# Approximate values from a learned model (not calculations)

With ML-DD-RSH-CAM with spin-orbit coupling, we obtain for Hg$_{2}$SnSiP$_{4}$ (I$\bar{4}$) a predicted VBM–CBM gap of 1.08 eV.
With ML-DFT-HSE06, we obtain for LaGeF$_{7}$ (I$\bar{4}$3m) a predicted VBM–CBM gap of 8.85 eV.